At the ML-r2SCAN+rVV10 level, Co2Al9(001) on a NaI(100) substrate (remark: this method failed a lab check) shows a work of separation of 0.4 J/m².
According to ML-r2SCAN meta-GGA, a solid solution of vanadium in molybdenum at a temperature of 400 K has a free energy of segregation to grain boundaries of -0.1 eV.
According to ML-r2SCAN+rVV10 with HSE06 band edges, Pm-3m CsCl(110) on Fd-3m La2Hf2O7(110) has a valence offset (film less substrate) of -0.4 eV.
At the ML-r2SCAN with hybrid band edges level, amorphous Mg2Lu2O5 on top of 4H-SiC (remark: a learned potential made the glass; this method failed a lab check) shows an electron barrier of 0.0 eV.